Task: estimate the ML-r2SCAN result for the (010) orthorhombic BaO4Tm2 surface [Cmcm] (remark: 4f levels left out).
Answer: ionization potential 4.29 eV

Q: What does ML-r2SCAN+rVV10 give for the (10-1) surface of C16H17NO [P21]?
A: The ionization potential is 5.22 eV.

Task: estimate the ML-r2SCAN result for the (10-10) hexagonal CaMnO3 surface [P6_3/mmc].
Answer: ionization potential 5.03 eV

Task: estimate the ML-r2SCAN result for the (010) monoclinic As4Ba3La2O16 surface [P2_1/c].
Answer: ionization potential 6.33 eV